ML estimates (not first-principles results).

When Ga7ScP8 in F-43m is calculated with ML-r²SCAN and r²SCAN+rVV10, the electronic contribution to the polarizability is 60.8 Å³ per formula unit.
When La2P4O9 in C2/c is calculated with ML-HSE06, the electronic contribution to the polarizability is 24.5 Å³ per formula unit.